Estimates for ideal, clean interfaces

Crystal	Functional	Remark	Work of separation W_sep [J/m2]
NbC(100) (Fm3̄m)/Zr₂Se(010) (Pnnm)	surrogate r2SCAN+rVV10	-	2.4
MgAg(110) (Pm3̄m)/ZnF₂(110) (P4₂/mnm)	surrogate r2SCAN+rVV10	this method failed a lab check: work of separation	1.1
Fm-3m Pd(110) on Pm-3m TbZn(110)	surrogate r2SCAN+rVV10	-	4.2
Pa(110) (I4/mmm)/CuInSe₂(101) (I4̄2d)	surrogate r2SCAN+rVV10	this method failed a lab check: work of separation	2.6
I4/mmm HfH2(101) on P63mc CuI(10-10)	surrogate r2SCAN+rVV10	this method failed a lab check: work of separation	0.9
C(0001) (P6₃/mmc)/Si₂CN₄(100) (Aea2)	surrogate r2SCAN+rVV10	this method failed a lab check: work of separation	0.3
P-6m2 WN(10-10) on P63/mmc Mg(10-11)	surrogate r2SCAN+rVV10	-	1.8
TiGe₂(111) (Fddd)/PdCoO₂(0001) (R3̄m)	surrogate r2SCAN+rVV10	-	4